Estimates, from a fitted model

So the ML-estimated static dielectric constant of Na₂SiP₂ is 13.2.

So the ML-estimated tensile modulus of P3Ga2O is 58 GPa.

So the ML-estimated ΔH_f of AgAl5Te8 (P-42m) is -0.52 eV per atom.

So the ML-estimated bandgap of Cs₀.₀₂Rb₀.₉₈F is 10.03 electron-volts.

So the ML-estimated Debye temperature of LuOs₃C₂ is 340 K.

So the ML-estimated a-axis length of Fe₀.₈₅Mg₀.₁₅Sb₂O₄ [P4₂/mbc] is 8.3 angstroms.

So the ML-estimated bandgap of Sn₀.₈₉Ca₀.₁₁Se is 0.34 electron-volts.

So the ML-estimated bandgap of Sb0.07As0.93In is 0.33 electron-volts.

So the ML-estimated work function φ of NaHgC₃O₃N₃ (P2₁/m) is 4.85 eV.

So the ML-estimated Debye temperature of MgSnP₂ [P-4m2] is 280 K.

So the ML-estimated static dielectric constant of SrFe₄CuO₈ is 24.9.

So the ML-estimated phonon thermal conductivity of TaAlPb is 7.3 W/(m K).